Rough figures, taken from calculations and perturbed at random

[approximate r2SCAN] ZnO (P63mc), interstitial P diffusion, wurtzite, charge +3 (remark: In r2SCAN a form with the displaced host atom further from the guest, or the host further rearranged, lies up to 0.3 eV below the lowest compact form; At the lowest form or the saddle a carrier is only weakly bound, and spreads over much of the supercell): migration barrier (within the (0 0 1) plane) = 1.25 eV
[approximate HSE06] wurtzite AlN, complex of Hf substituting for Al and Hf substituting for Al: E_B (neutral) = 1.23 eV
[approximate HSE06] HfO2 (Pca21), H interstitial beside substitutional Mg on the Hf sublattice (remark: the host may rearrange around Mg_Hf–H_i(+2); a lower state of Mg_Hf–H_i(+2) may be missing; the host may rearrange around Mg_Hf(+1)): stabilization energy of the pair in Mg_Hf(+1) + H_i(+1) → Mg_Hf–H_i(+2) = 0.36 eV
[approximate HSE06] HfZrO4 (Pc), N at an O site paired with W on the Hf site, an ordered alloy (remark: a level of N_O–W_Hf may be missing): defect-pair binding energy for N_O(-1) + W_Hf(-2) → N_O–W_Hf(-3) = 0.44 eV
[approximate HSE06] silicon, In occupying one Si site as a nearest neighbour of substitutional Sn on the Si site: complex binding energy for total charge -1 = -0.03 eV
[approximate HSE06] low quartz (SiO2), vacant O site beside an O vacancy: binding energy of the neutral pair = 0.09 eV
[approximate HSE06] zinc-blende GaAs (F-43m), complex of As on the Ga site and B in place of one Ga atom: binding energy for E_F pinned at the conduction band's bottom = 0.16 eV
[approximate r2SCAN meta-GGA] θ-Al2O3 (#12), interstitial vanadium diffusion, +2 charge state, unpaired electrons: 3 (remark: r2SCAN's barrier changed by +0.36 eV from the smaller supercell to the larger, so it may not be converged in the cell's size; By the program's test, r2SCAN's top is a crossing of two electronic states, and not a smooth saddle): [0 1 0] migration barrier = 0.56 eV